{"compound": "Zr6C2N", "space_group": "P42/mnm", "system": "(310) surface", "method": "ML-r2SCAN", "adsorption energy of CH3 by r2SCAN [eV]": -0.71}
{"compound": "orthorhombic cesium tin phosphide (Cs2SnP2)", "space_group": "Ibam", "method": "ML-r²SCAN+rVV10", "bulk modulus [GPa]": 19.8}
{"compound": "C(100) [Fd-3m] on a KBr(100) [Fm-3m] substrate", "method": "ML-r²SCAN+rVV10", "remark": "this method failed a lab check", "work of separation [J/m²]": 0.27}
{"compound": "Tc(0001) [P6_3/mmc] on a ZrO2(210) [Pca2_1] substrate", "method": "ML-r²SCAN+rVV10", "remark": "this method failed a lab check", "work of separation [J/m²]": 1.71}
{"compound": "orthorhombic ZnMoTeO6", "space_group": "P2_12_12", "system": "neutral V_Mo defect, at the Mo-rich extreme", "method": "ML-r²SCAN+rVV10", "defect formation energy [eV]": 10.42}
{"compound": "rhombohedral copper chromium rhodium selenide (CuCr2Rh3Se8)", "space_group": "R3m", "method": "ML-r2SCAN", "bulk modulus [GPa]": 90}
{"compound": "film of VH2(111) [Fm-3m] on ZnSe(110) [F-43m]", "method": "ML-r²SCAN+rVV10 with HSE06 band edges", "remark": "this method failed a lab check", "electron barrier [eV]": 0.73}
{"compound": "glassy La0.87Y0.13O1.5", "method": "ML-r²SCAN+rVV10", "remark": "a learned potential made the glass", "formation energy [eV/atom]": -3.67}